an InAlAs (In content 81.25%)/Al0.375Ga0.625As0.4375Sb0.5625 heterostructure, pseudomorphic on In0.535Al0.465As(110) was studied in ML-HSE06 with spin–orbit coupling (remark: this method failed a lab check), where its electron barrier from the first layer into the second equals 0.7 eV.
P21/m Ta2Se3(10-1) on F-43m YPtSb(110) was studied in ML-r²SCAN+rVV10 with HSE06 band edges (remark: this method failed a lab check), where its electron barrier equals 0.8 eV.
bixbyite dysprosium oxide (110)/MgAgAs-type HoAuSn(110) was studied in ML-r²SCAN+rVV10 with HSE06 band edges (remark: 4f levels left out), where its valence offset (film less substrate) equals -4.1 eV.
K6Tl2Ge2TeO13 [C2/m] was studied in ML-r²SCAN, where its bulk modulus equals 65 GPa.
Within ML-r²SCAN, the (0 1 0) facet of Ga2MgMn [Pmc21, #26] is found to have a surface energy of 1.0 J/m².
The (1 1 1) facet of Ga8In4Na [Cmmm, #65] was studied in ML-r²SCAN, where its surface energy equals 0.4 J/m².
an In0.4375Al0.5625As0.8125Sb0.1875/aluminum arsenide heterostructure, pseudomorphic on GaSb(110) was studied in ML-HSE06 with spin–orbit coupling (remark: this method failed a lab check), where its electron barrier from the first layer into the second equals 0.2 eV.
A single ruthenium impurity atom in alpha-Ta was studied in ML-r²SCAN, where its heat of solution from its element equals -1.3 eV.
Within ML-PBEsol, Hg2Ti3N [Cmmm, #65] is found to have a phonon-limited resistivity at 300 K of 51 μΩ cm.
a film of yttrium arsenide on cadmium selenide (0001) was studied in ML-r²SCAN, where its interface energy equals -0.6 J/m².
Within ML-r²SCAN+rVV10, monolayer SnSe on Au(111) is found to have a unrelaxed work of separation of 0.9 J/m².
ZnZrF6 [R-3] was studied in ML-r²SCAN (remark: without LO-TO splitting), where its highest zone-center phonon equals 630 cm⁻¹.
Within ML-r²SCAN, V3B2 on CdZnTe2(110) is found to have an interface energy of 1.8 J/m².
Within ML-HSE06 with spin–orbit coupling, an aluminum arsenide/Al0.25Ga0.75As0.375P0.625 heterostructure, pseudomorphic on AlAs0.875Sb0.125(001) (remark: this method failed a lab check) is found to have a hole barrier from the first layer into the second of -0.3 eV.
Within ML-r²SCAN+rVV10, fcc copper(111) covered by tetragonal strontium molybdate (001), fit 2 (remark: this method failed a lab check) is found to have a work of separation of 0.9 J/m².
a CdSSe (Se content 87.5%)/ZnMgTe (Zn content 50%) heterostructure, pseudomorphic on InAs(001) was studied in ML-HSE06 with spin–orbit coupling (remark: this method failed a lab check), where its electron barrier from the first layer into the second equals 1.5 eV.